Estimated by a model fitted to DFT

{"compound": "alpha-Al2O3", "space_group": "R-3c", "system": "Ti on Al's site next to interstitial Cu", "method": "ML-estimated HSE", "binding energy Eb (Ti_Al[−] + Cuᵢ[+] -> (Ti_Al-Cuᵢ)[0], energy released on pairing) [eV]": 1.32}
{"compound": "C", "space_group": "Fd-3m", "system": "Ti migration by the vacancy mechanism, diamond-cubic, on C's site, paired with a vacancy of C, charge 0", "method": "estimated r²SCAN", "migration barrier [eV]": 8.35}
{"compound": "4H-SiC", "system": "defect pair of a B substitutional on Si and a N substitutional on Si", "method": "ML-predicted HSE", "remark": "shallow levels aren't counted", "(+/0) thermodynamic transition level above the valence band edge [eV]": 0.01}
{"compound": "zinc-blende CdTe", "system": "F interstitial migration, q=-1", "method": "estimated HSE", "migration barrier [eV]": 0.91}
{"compound": "wurtzite GaN", "space_group": "P63mc", "system": "Y on Ga's site next to interstitial F", "method": "ML-estimated HSE", "binding energy Eb (Y_Ga[0] + Fᵢ[0] -> (Y_Ga-Fᵢ)[0], energy released on pairing) [eV]": 0.71}
{"compound": "InGaZnO₄", "space_group": "#10", "system": "defect pair of an As substitutional on Zn and a Ge substitutional on In, chemically ordered alloy", "method": "estimated HSE", "binding energy Eb (neutral defects, energy released on pairing) [eV]": -0.24}
{"compound": "β-Ga₂O₃", "space_group": "#12", "system": "defect pair of a Sn substitutional on Ga and a W substitutional on Ga", "method": "ML-estimated HSE", "binding energy Eb (Fermi level at the host's own trapped hole's level, energy released on pairing) [eV]": -1.04}
{"compound": "o-HfO₂", "space_group": "#29", "system": "defect pair of a B substitutional on Hf and a Be substitutional on Hf", "method": "ML-predicted HSE", "remark": "shallow levels aren't counted", "(−/3−) thermodynamic transition level above the valence band edge [eV]": 1.86}
{"compound": "rutile GeO₂", "system": "defect pair of a Cu substitutional on Ge and a Zn substitutional on Ge", "method": "estimated HSE", "remark": "shallow levels aren't counted", "(2−/3−) thermodynamic transition level above the valence band edge [eV]": 1.85}
{"compound": "α-quartz SiO₂", "system": "B interstitial migration, q=+1", "method": "ML-predicted HSE", "migration barrier [eV]": 1.49}
{"compound": "β-Si₃N₄", "space_group": "#176", "system": "defect pair of a Fe substitutional on Si and a Sr substitutional on Si", "method": "ML-estimated HSE", "remark": "shallow levels aren't counted", "(3−/4−) thermodynamic transition level above the valence band edge [eV]": 4.84}
{"compound": "wurtzite AlN", "space_group": "P63mc", "system": "B on Al's site next to interstitial Cl", "method": "ML-estimated HSE", "binding energy Eb (B_Al[0] + Clᵢ[−] -> (B_Al-Clᵢ)[−], energy released on pairing) [eV]": 1.1}
{"compound": "zinc-blende ZnS", "space_group": "F-43m", "system": "Si on Zn's site next to interstitial Fe", "method": "ML-predicted HSE", "remark": "shallow levels aren't counted", "(3+/2+) thermodynamic transition level above the valence band edge [eV]": 1.07}
{"compound": "tetragonal ZrO₂", "system": "migration of the Si_Zr–V_Zr pair, q=-4", "method": "ML-predicted r²SCAN", "migration barrier [eV]": 3.23}
{"compound": "hexagonal La2O3", "space_group": "P-3m1", "system": "Zr on La's site next to interstitial vanadium (V, which isn't a vacancy)", "method": "estimated HSE", "binding energy Eb (Zr_La[0] + vanadiumᵢ[−] -> (Zr_La-vanadiumᵢ)[−], energy released on pairing) [eV]": 0.99}
{"compound": "HfSiO₄", "space_group": "#141", "system": "defect pair of a Ge substitutional on Hf and a Sr substitutional on Hf", "method": "estimated HSE", "remark": "shallow levels aren't counted", "(0/−) thermodynamic transition level above the valence band edge [eV]": 1.18}
{"compound": "Si-I", "system": "defect pair of Be at a substitutional site and interstitial Cu", "method": "ML-HSE", "binding energy Eb (Be_Si[2−] + Cuᵢ[+] -> (Be_Si-Cuᵢ)[−], energy released on pairing) [eV]": 1.14}
{"compound": "bixbyite Sc₂O₃", "system": "F interstitial migration, q=-1", "method": "ML-r²SCAN", "migration barrier [eV]": 1.52}
{"compound": "wurtzite ZnO", "space_group": "#186", "system": "defect pair of a missing O atom and interstitial Fe", "method": "ML-estimated HSE", "binding energy Eb (EF = Ev + Eg/2, energy released on pairing) [eV]": 0.08}
{"compound": "rock-salt MgO", "system": "P interstitial migration, q=+1", "method": "estimated r²SCAN", "migration barrier [eV]": 1.49}
{"compound": "orthorhombic YF₃", "system": "Ni interstitial migration, q=+1", "method": "estimated HSE", "migration barrier [eV]": 1.16}
{"compound": "rutile TiO2", "space_group": "P42/mnm", "system": "vacancy of Ti next to interstitial Cu", "method": "estimated HSE", "binding energy Eb (EF = Ev + Eg/2, energy released on pairing) [eV]": 0.62}
{"compound": "HfZrO₄", "space_group": "#7", "system": "defect pair of a P substitutional on O and a Ta substitutional on Hf, chemically ordered alloy", "method": "ML-HSE", "remark": "shallow levels aren't counted", "(6+/4+) thermodynamic transition level above the valence band edge [eV]": 1.92}
{"compound": "zinc-blende GaP", "space_group": "#216", "system": "defect pair of a K substitutional on Ga and an Y substitutional on Ga", "method": "surrogate HSE", "remark": "shallow levels aren't counted", "(−/2−) thermodynamic transition level below the conduction band edge [eV]": 1.36}
{"compound": "CuAu-type InGaAs₂", "system": "defect pair of a La substitutional on Ga and a Mg substitutional on Ga, chemically ordered alloy", "method": "ML-estimated HSE", "binding energy Eb (La_Ga[0] + Mg_Ga[−] + h⁺ -> (La_Ga-Mg_Ga)[0], energy released on pairing) [eV]": 0.05}
{"compound": "zinc-blende AlAs", "system": "Ge interstitial migration, q=+2", "method": "ML-predicted HSE", "migration barrier [eV]": 1.38}
{"compound": "Cu2O", "space_group": "Pn-3m", "system": "Co migration by the interstitial mechanism, cuprite, charge +1", "method": "ML-estimated HSE", "migration barrier [eV]": 0.64}
{"compound": "rutile SnO2", "space_group": "P42/mnm", "system": "N on O's site next to Ti on Sn's site", "method": "ML-estimated HSE", "binding energy Eb (N_O[−] + Ti_Sn[0] -> (N_O-Ti_Sn)[−], energy released on pairing) [eV]": -0.02}
{"compound": "rhombohedral LaAlO₃", "space_group": "#167", "system": "defect pair of a Ca substitutional on La and interstitial Cr", "method": "ML-HSE", "binding energy Eb (neutral defects, energy released on pairing) [eV]": 4.37}
{"compound": "rock-salt TiN", "system": "migration of the Bi_Ti–V_Ti pair", "method": "ML-predicted r²SCAN", "migration barrier [eV]": 4.04}
{"compound": "zinc-blende BAs", "system": "Lu interstitial migration, q=+1", "method": "estimated HSE", "migration barrier [eV]": 2.3}
{"compound": "cubic Y2O3", "space_group": "Ia-3", "system": "S on O's site next to interstitial H", "method": "surrogate HSE", "binding energy Eb (S_O[4+] + Hᵢ[+] -> (S_O-Hᵢ)[5+], energy released on pairing) [eV]": -0.92}